{"compound": "HgInGaSnP4", "space_group": "I-4", "system": "(121) surface, from the bulk band edges", "method": "ML-r²SCAN+rVV10", "valence band maximum below the vacuum level [eV]": 5.30}
{"compound": "rhombohedral Te", "space_group": "No. 148", "system": "N(Te) defect, in the growth that favours it most", "method": "ML-r²SCAN+rVV10 with HSE06 band edges", "remark": "further charges may be stable", "formation energy (E_F = E_g/2) [eV]": 3.44}
{"compound": "interface of LaInO3 with SrxPb1−xHfO3 (x = 0.5) (substrate: KNbO3(001))", "method": "an ML model of a dielectric-dependent hybrid+SOC", "remark": "this method failed a lab check", "VBM of LaInO3 relative to Sr0.5Pb0.5HfO3 [eV]": -0.48}
{"compound": "rhombohedral Al4C3(0001) covered by cubic TmAu(100)", "method": "ML-r²SCAN+rVV10 with HSE06 band edges", "remark": "this method failed a lab check; 4f levels left out", "n-type SBH [eV]": 0.50}
{"compound": "P42/mnm MnF2(100) on F-43m ZnSe(111)A, fit 2", "method": "ML-r²SCAN+rVV10", "remark": "this method failed a lab check", "interface separation energy [J/m^2]": 0.64}
{"compound": "orthorhombic Rb3Ba3MoHS4O4", "space_group": "No. 31", "method": "ML-r²SCAN and r²SCAN+rVV10", "static dielectric constant": 8.9}
{"compound": "Au15BaSi24", "space_group": "P3m1", "method": "ML-DFT-r2SCAN", "formation energy per atom [eV per atom]": -0.04}
{"compound": "rhombohedral CaCd7Te16", "space_group": "No. 148", "method": "ML-r²SCAN+rVV10", "predicted E_g [eV]": 0.83}
{"compound": "amorphous Ta41Ti24Mg20W15 oxide", "method": "ML-r²SCAN+rVV10", "remark": "a learned potential made the glass", "mass density (ρ) [g/cc]": 6.13}
{"compound": "amorphous La63Al23Si14 oxide", "method": "ML-DFT-r2SCAN", "remark": "a learned potential made the glass", "predicted band gap E_g including band-tail states [eV]": 4.16}
{"compound": "Sr3SiO", "space_group": "Pnma", "system": "La on Sr's site", "method": "ML-r²SCAN+rVV10 with HSE06 band edges", "remark": "further charges may be stable", "(+1/0) thermodynamic transition level above the valence band edge [eV]": 0.69}
{"compound": "rhombohedral CsSr2As", "space_group": "No. 166", "system": "V(Cs)⁰ defect, Cs-rich", "method": "ML-DFT-r2SCAN", "E_form [eV]": 1.05}